# Estimates from a network trained on simulations for real and hypothetical materials

[ML-r2SCAN+U] triple perovskite barium cobalt tantalate, V_Co (q = 0), Co-rich growth conditions: variation of the total magnetic moment = 2.61 Bohr magnetons
[ML-r2SCAN meta-GGA] TaCr₂Ni₂ intermetallic (space group P4/mbm), V_Ni (q = 0), Ni-rich growth conditions: variation of the total magnetic moment = 0.23 Bohr magnetons